These calculated values have been blurred a little, so none is exact

approximate HSE06 predicts that Mg substituting for Ga complexed with a H interstitial defect (Mg_Ga–Hᵢ) in beta-Ga₂O₃ (space group C2/m, monoclinic) has a trap level Et − Ev (+/0) of 0.13 eV.
approximate HSE06 gives Cl substituting for Te complexed with Na substituting for Cd (ClTe–NaCd) in sphalerite-type CdTe an E_bind (Cl_Te⁺ + Na_Cd⁻ ⇌ (Cl_Te–Na_Cd)⁰, energy released on pairing) of 0.74 eV.